Surrogate-model predictions

crystal  symmetry  case  method  remark  result
4H-carborundum  -  complex formed by B on the Si site and vanadium on the C site  surrogate HSE  -  association energy (positive means attraction) for (B_Si-vanadium_C)[1+] formed from B_Si[0] + vanadium_C[1+] 2.36 eV
β-trisilicon tetranitride  -  (C_N–Se_N) defect complex  ML-HSE  -  association energy (positive means attraction) for (C_N-Se_N)[1+] formed from C_N[0] + Se_N[1+] 0.18 eV
monoclinic zirconium(IV) oxide  No. 14  S interstitial migration, neutral  ML-estimated r²SCAN  -  migration barrier 1.78 eV
2H-tungsten(IV) sulfide  -  (Al_W–N_S) defect complex  ML-estimated HSE  shallow levels aren't counted  (2-/3-) CTL above the VBM 1.05 eV
elemental silicon-I  -  (Cl_i–Cr_i) defect complex  ML-estimated HSE  -  association energy (positive means attraction) for EF = Ev + Eg/2 0.43 eV
monoclinic ordered Hf0.5Zr0.5O2  No. 7  (Ga_Hf–Fe_i) defect complex, chemically ordered alloy  estimated HSE  shallow levels aren't counted  (3-/4-) CTL below the CBM 0.03 eV
cubic diamond (carbon)  -  (As_C–Ni_i) defect complex  ML-estimated HSE  shallow levels aren't counted  (0/1-) CTL above the VBM 4.64 eV
wurtzite aluminium nitride  No. 186  (v_Al–Cr_i) defect complex  ML-HSE  -  association energy (positive means attraction) for (v_Al-Cr_i)[2-] formed from v_Al[3-] + Cr_i[1+] 3.81 eV
diamond-cubic Ge  Fd-3m  Ga on Ge's site next to interstitial K  estimated HSE  -  association energy (positive means attraction) for (Ga_Ge-K_i)[0] formed from Ga_Ge[1-] + K_i[1+] 0.42 eV
zinc-blende gallium monoarsenide  No. 216  Pd interstitial migration, +2 charge state  ML-predicted r²SCAN  -  migration barrier 0.63 eV
c-diindium trioxide  -  (Be_i–Ni_i) defect complex  ML-estimated HSE  -  association energy (positive means attraction) for (Be_i-Ni_i)[0] formed from Be_i[2+] + Ni_i[0] + 2 e⁻ 0.25 eV
wurtzite gallium mononitride  No. 186  Fe interstitial migration, +3 charge state  ML-r²SCAN  -  migration barrier 1.47 eV
zinc-blende indium monophosphide  No. 216  N interstitial migration, -1 charge state  ML-estimated HSE  -  migration barrier 1.69 eV
zinc-blende ZnSe  No. 216  As interstitial migration, +2 charge state  estimated r²SCAN  -  migration barrier 0.7 eV
β-gallium sesquioxide  No. 12  (In_Ga–Zn_Ga) defect complex  estimated HSE  shallow levels aren't counted  (1+/0) CTL above the VBM 0.65 eV
o-hafnium(IV) oxide  No. 29  (Mg_Hf–W_Hf) defect complex  surrogate HSE  -  association energy (positive means attraction) for (Mg_Hf-W_Hf)[8-] formed from Mg_Hf[2-] + W_Hf[6-] -1.34 eV